According to ML-DFT-r2SCAN, NaInZrO4 [Pnma] has a cohesive energy of the solid of 5.6 eV per atom.